monoclinic Mg3Au3Ga2 (C2/m) by ML-r2SCAN → second-order elastic constant C12 72 GPa
orthorhombic Ti3Cu2OsSi3 (Amm2) by ML-r2SCAN → cell volume per atom 13.8 Å³ per atom